Surrogate-model predictions

crystal	space group	system	method	remark	result
4H-SiC	P63mc	Al on Si's site next to interstitial Cu	ML-estimated DFT-HSE06	-	binding energy of the complex for neutral defects (> 0 is attractive) 3.41 eV
alpha-quartz SiO2	P3221	P on Si's site next to Se on O's site	ML-estimated DFT-HSE06	-	binding energy of the complex for (P_Si–Se_O)[2+] from P_Si[+] + Se_O[+] (> 0 is attractive) -1.09 eV
rhombohedral perovskite LAO	-	C_O–Ta_La center	ML-estimated DFT-HSE06	shallow levels aren't counted	trap level E_t − E_v (2+/+) 2.67 eV
monoclinic hafnia	-	Br_O–Sc_Hf center	ML-DFT-HSE06	-	binding energy of the complex for (Br_O–Sc_Hf)[0] from Br_O[+] + Sc_Hf[-] (> 0 is attractive) 0.72 eV
InGaZnO4 (IGZO)	#10	Ti_In–O_i center, ordered arrangement of the alloy atoms	estimated DFT-HSE06	shallow levels aren't counted	trap level E_t − E_v (+/-) 2.33 eV
MgO	Fm-3m	Ga on Mg's site next to Te on O's site	estimated DFT-HSE06	-	binding energy of the complex for E_F = E_v + E_g/2 (> 0 is attractive) 0.6 eV
diamond cubic silicon	-	Fe_Si–Cr_i center	ML-predicted DFT-HSE06	-	binding energy of the complex for p-type limit, E_F = E_v (> 0 is attractive) 0.3 eV
rutile stannic oxide	#136	La_Sn–Ni_i center	ML-estimated DFT-HSE06	-	binding energy of the complex for (La_Sn–Ni_i)[0] from La_Sn[-] + Ni_i[+] (> 0 is attractive) 0.77 eV
bcc niobium metal	#229	migration of the Mg_Nb–V_Nb pair	estimated DFT-r2SCAN	-	migration barrier 0.85 eV
GaAs	F-43m	Sn migration by the interstitial mechanism, zinc-blende, charge +1	surrogate DFT-r2SCAN	-	migration barrier 1.01 eV
hexagonal boron nitride	#194	chromium hopping between interstitial positions, neutral	estimated DFT-r2SCAN	-	migration barrier 0.18 eV
rutile GeO2	P42/mnm	Hf on Ge's site next to Se on O's site	estimated DFT-HSE06	shallow levels aren't counted	trap depth E_c − E_t (4+/2+) 3.4 eV